About these data: all values are estimated by a machine-learned model of the named method and are neither calculated nor measured. Some random noise has been added.

Question: For the S_i defect with Sr substituting for Ge as its nearest neighbour in SiGe, ordered as zinc blende (the real alloy is random), what is the neutral-pair binding energy (positive when the pair is more stable than its separate neutral parts) in estimated HSE06? Answer: 2.3 eV.
The entry for germanium containing the Hf interstitial attached to the dopant-decorated vacancy NV records the estimated HSE06 capture energy (drop in energy on adding one neutral interstitial to the neutral cluster) as about 4.7 eV.
For the vacancy-centred Be2V cluster in germanium with the O_i defect attached, the interstitial binding energy (relative to the existing neutral cluster and a distant neutral interstitial, positive if bound) expected from estimated HSE06 is about 2.72 eV.
Within estimated HSE06, the neutral-pair binding energy (positive when the pair is more stable than its separate neutral parts) for a single Cu interstitial directly beside N at an interstitial site in Si (Fd-3m) comes to 1.63 eV.
Note that the estimated HSE06 neutral-pair binding energy for a defect pair in SiGe, ordered as zinc blende (the real alloy is random) with one Zr atom in place of a host Si atom next to Y occupying one Ge site is about 2.4 eV.
If you need the vacancy-dopant cluster binding energy (amount by which the neutral cluster lies below all its isolated neutral parts) for a complex of one vacancy and one Sn and two N on adjoining lattice sites in Ge, estimated HSE06 gives 3.8 eV.
We report the estimated HSE06 association energy (energy released on pairing, with all species neutral) for interstitial Cr in the first coordination shell of the Bi_Ge substitutional defect in Ge (Fd-3m) as 0.2 eV.
The estimated HSE06 data give the neutral-interstitial binding energy for the Ru_i defect added to a vacancy with three N on neighbouring lattice sites in Ge as 1.51 eV.
If you need the neutral-pair binding energy for the N interstitial next to a single Ba atom replacing Ge in Ge (Fd-3m), estimated HSE06 gives about 2.35 eV.
The value we adopt for the estimated HSE06 binding energy (separated minus paired, all defects neutral) of Br substituting for Ge directly beside an extra O atom between lattice sites in SiGe, ordered as zinc blende (the real alloy is random) is 2.5 eV.
For a substitutional N atom and Sb occupying one Ge site in adjacent positions in the germanium lattice (remark: all defects neutral), we find the estimated HSE06 defect-pair binding energy to be about 1.7 eV.
[estimated HSE06] The overall cluster binding energy (all species neutral, positive when more stable than the fully separated parts) for a vacancy with one S and three As on neighbouring lattice sites in Si (Fd-3m) is 8.0 eV.
When SiGe with an extra O atom between lattice sites sitting right next to the Ta_i defect is treated with estimated HSE06, the neutral-pair binding energy is 0.33 eV.
For the Zn_i defect bound to the P3V cluster in germanium, we find the estimated HSE06 attachment energy (one extra neutral interstitial joining a neutral cluster, positive if bound) to be about 4.4 eV.
With estimated HSE06, the neutral-state binding energy for the nearest-neighbour pair of an extra Mo atom between lattice sites and Pd at an interstitial site in germanium is 1.14 eV.
